Neural-network predictions for materials that may not exist (not first-principles results)

We ran ML-DFT-HSE06 on Ba2Ca3Se5O20 in P-43m, #215 and found that its predicted band gap is 5.35 eV.
When the (20-1) surface of Rb2Cd2PdBr8 in C2/m, #12 is calculated with ML-r2SCAN+rVV10, the ionization energy is 5.94 eV.
We ran an ML model of a dielectric-dependent hybrid + spin-orbit coupling on Y0.5Bi0.5LuO3/SrZrO3 on PbZr0.75Ti0.25O3(001) (remark: this method failed a lab check) and found that its VBO (first layer relative to the second layer) is 1.45 eV.
We ran ML-RPBE on the (110) surface of skutterudite NdRu4Sb12 and found that its Ead of O using RPBE is 0.16 eV.
We ran ML-r2SCAN+rVV10 on a-Ga5Al2Te71Se22 (remark: a learned potential made the glass) and found that its density (d) is 5.40 g/cm3.
We ran ML-r2SCAN+rVV10 on C16H12F3GdO3 in P-1, #2 and found that its ΔHf is -0.58 eV atom⁻¹.
We ran ML-DFT-r2SCAN on the interchange of one Os atom and one Al atom in B2 OsAl (charge: 0) and found that its site-exchange energy for two neighboring atoms is 2.52 eV.
We ran ML-BEEF-vdW, on RPBE's structures on the (001) surface of V5Ru6Sb in C2/m, #12 and found that its BEEF-vdW-computed energy of adsorption for OOH is 3.06 eV.
When a film of a-B0.6Ge0.4O1.24N0.31 on 4H-SiC is calculated with ML-r2SCAN with hybrid band edges (remark: a learned potential made the glass; this method failed a lab check), the electron barrier height is 1.84 eV.
When the (101) surface of MgMnP2O7 in P-1, #2 is calculated with ML-DFT-r2SCAN, the ionization energy is 6.22 eV.
When the (201) surface of BaSrPF in P4/nmm, #129 is calculated with ML-DFT-r2SCAN, the γ_surf is 0.53 J m-2.
We ran ML-r2SCAN+rVV10 on a-Ge17Sb31Te52 (remark: a learned potential made the glass) and found that its formation energy relative to the pure elements is 0.05 eV atom⁻¹.
We ran ML-r2SCAN with HSE06 band edges on K on Ba's site in BaHfN2 in P4/nmm (remark: further charges may be stable) and found that its (0/-) acceptor level above the valence band is 0.01 eV.
When the (010) surface of ZnNi8Ge4Ru3 in Pna21, #33 is calculated with ML-DFT-r2SCAN, the ΔE_CO* (r2SCAN) is -2.02 eV.
When Ta2VMo6 in C2/m, #12 is calculated with ML-DFT-PBEsol, the electrical resistivity at 300 K is 7.6 micro-ohm cm.
When Ba3SrZr4O12 in P42/nmc, #137 is calculated with ML-DFT-r2SCAN, the static k value is 57.4.
We ran ML-r2SCAN+rVV10 on Nb4In3N in Imm2, #44 and found that its predicted band gap is 0.00 eV.
When the a-HfO2/crystalline MoTiN2 interface is calculated with ML-DFT-r2SCAN (remark: a learned potential made the glass; this method failed a lab check), the EWF is 3.83 eV.
When LiY3SiS7 in P63, #173 is calculated with ML-DFT-r2SCAN, the ΔHf is -1.93 eV atom⁻¹.
We ran ML-r2SCAN+rVV10, quasi-harmonic to first order on Ba6Li21Sb8P3 in Fm-3m and found that its αV/3 at 300 K (r2SCAN) is 24.3 ppm/K.
We ran ML-DFT-r2SCAN on a-(Ta2O5)0.483(Al2O3)0.183(MgO)0.333 (remark: a learned potential made the glass) and found that its low-frequency dielectric constant is 14.6.
When Ba (110)/NiSi (210) is calculated with ML-r2SCAN+rVV10 (remark: this method failed a lab check), the ideal work of separation is 2.18 J m-2.
When the LaAl0.25Sc0.75O3/Sr0.5Pb0.5ZrO3 interface, strained to NdScO3 (001) is calculated with an ML model of a dielectric-dependent hybrid + spin-orbit coupling (remark: this method failed a lab check), the VBO (first layer relative to the second layer) is -0.88 eV.
We ran ML-DFT-r2SCAN on 6H-SiC (000-1) covered by RhGa and found that its interface energy is 1.48 J m-2.